# ML estimates (not simulated directly)

ML-DFT-r2SCAN gives HfFeRuGe in F-43m an effective mass (holes) of 0.267 mₑ.